Surrogate-model predictions

Q: What does ML-predicted HSE06 give for the O interstitial and Li at an interstitial site on neighbouring sites in monoclinic HfO2 (P21/c)?
A: The binding energy (positive if they attract) (Fermi level at mid-gap) is 0.98 eV.

Q: What does ML-predicted HSE06 give for the Fe interstitial as a nearest neighbour of C at an interstitial site in 4H-SiC?
A: The binding energy of the neutral pair is 2.1 eV.